Machine-learning estimates, not calculations

Crystal, Space group, Case, Functional, Remark, Result
β-Ga2O3, C2/m, C on O's site next to Ge on Ga's site, ML-predicted HSE06, shallow levels aren't counted, charge-state transition level (0/-) referenced to the VBM 3.26 eV
3C-silicon carbide, F-43m, O–Sn defect pair (O_i–Sn_C), surrogate HSE06, -, "binding energy (Sn_C[+] + O_i[+] -> (Sn_C–O_i)[2+], energy cost of separating the pair) 0.92 eV"
zinc-blende SiGe, -, "vacancy–Nb defect pair (V_Ge–Nb_Ge), alloy in an ordered configuration", ML-predicted HSE06, -, "binding energy (Nb_Ge[0] + V_Ge[-] -> (Nb_Ge–V_Ge)[-], energy cost of separating the pair) 1.27 eV"
θ-alumina, -, "diffusion of interstitial Sb, charge state +3", estimated HSE06, -, migration barrier 1.47 eV
bixbyite In2O3, Ia-3, Nb on In's site next to W on In's site, ML-estimated HSE06, -, "binding energy (neutral defects, energy cost of separating the pair) -0.79 eV"
GaN (gallium nitride), -, Cl–Fe defect pair (Cl_i–Fe_Ga), ML-estimated HSE06, -, "binding energy (neutral defects, energy cost of separating the pair) 1.02 eV"
diamond cubic Si, Fd-3m, "interstitial O next to interstitial vanadium (V, which isn't a vacancy)", estimated HSE06, -, "binding energy (Fermi level at the conduction band minimum, energy cost of separating the pair) 0.66 eV"
zinc-blende GaAs, F-43m, As on Ga's site next to F on As's site, surrogate HSE06, -, "binding energy (neutral defects, energy cost of separating the pair) 2.06 eV"
Ge (germanium), -, "Ge-vacancy-assisted migration of Ge-site Br, charge state +2", estimated r2SCAN, -, migration barrier 1.49 eV
InGaZnO4 (IGZO), P2/m, "Li–Ca defect pair (Li_Ga–Ca_In), alloy in an ordered configuration", ML-estimated HSE06, -, "binding energy (Ca_In[-] + Li_Ga[-] -> (Ca_In–Li_Ga)[2-], energy cost of separating the pair) -0.14 eV"
alpha-quartz silica, P3_221, I–Hf defect pair (I_O–Hf_Si), ML-HSE06, shallow levels aren't counted, charge-state transition level (-/2-) referenced to the VBM 7.62 eV
α-calcium fluoride, -, Ni–Al defect pair (Ni_i–Al_Ca), ML-predicted HSE06, shallow levels aren't counted, charge-state transition level (+/0) referenced to the VBM 8.1 eV
Pt (platinum), -, Pt-vacancy-assisted migration of Pt-site Pd, ML-r2SCAN, -, migration barrier 1.33 eV
ZnTe (zinc telluride), -, "diffusion of interstitial S, charge state 0", estimated r2SCAN, -, migration barrier 0.55 eV
CdTe, F-43m, "La migration by the vacancy mechanism, zinc-blende, on Cd's site, paired with a vacancy of Cd, charge -1", ML-estimated r2SCAN, -, migration barrier 1.43 eV
HfZrO4 (HZO), Pc, "C–Zn defect pair (C_i–Zn_Hf), alloy in an ordered configuration", surrogate HSE06, shallow levels aren't counted, charge-state transition level (2+/0) referenced to the VBM 3.5 eV
monoclinic hafnium oxide, P2_1/c, Ni–Sr defect pair (Ni_i–Sr_Hf), ML-predicted HSE06, -, "binding energy (neutral defects, energy cost of separating the pair) 4.55 eV"
rutile germanium dioxide, -, "diffusion of interstitial Pd, charge state 0", ML-estimated HSE06, -, migration barrier 0.35 eV
MgO (magnesium oxide), -, "diffusion of interstitial He, charge state +2", ML-HSE06, -, migration barrier 1.2 eV
ZnO (zinc oxide), -, Be–Zn defect pair (Be_i–Zn_O), ML-predicted HSE06, -, "binding energy (Zn_O[0] + Be_i[2+] + e⁻ -> (Zn_O–Be_i)[+], energy cost of separating the pair) 0.81 eV"
bixbyite yttrium oxide, -, F–C defect pair (F_O–C_O), ML-predicted HSE06, -, "binding energy (neutral defects, energy cost of separating the pair) 2.33 eV"
2H-MoS2, P63/mmc, Re on Mo's site next to interstitial Co, ML-predicted HSE06, -, "binding energy (Re_Mo[0] + Co_i[+] -> (Re_Mo–Co_i)[+], energy cost of separating the pair) 0 eV"
hexagonal La2O3, P-3m1, As on La's site next to Sn on La's site, surrogate HSE06, -, "binding energy (neutral defects, energy cost of separating the pair) 0.5 eV"
cubic scandium oxide, -, Ni–H defect pair (Ni_i–H_i), surrogate HSE06, -, "binding energy (H_i[+] + Ni_i[+] -> (H_i–Ni_i)[2+], energy cost of separating the pair) -0.16 eV"